Machine-learning estimates (not simulated directly)

CsAtBr2 (R-3m, no. 166) by ML-r2SCAN+rVV10 => m_h* 1.9 m₀
SnPt2O6 (1 3 1) (Cmmm, no. 65) by an ML model of the study of adsorption in HSE06 (starting from r2SCAN+rVV10's structures) => hybrid-DFT (HSE06) adsorption energy for *H -2.0 eV
Sr6Y12Sc3Ni10Au5 (P-6m2, no. 187) by ML-r²SCAN => ħω_p 2.0 eV
P213 RuSi(110) on Fm-3m LiF(100) by ML-r2SCAN+rVV10 with HSE06 band edges => ΔE_v (RuSi relative to LiF) 5.3 eV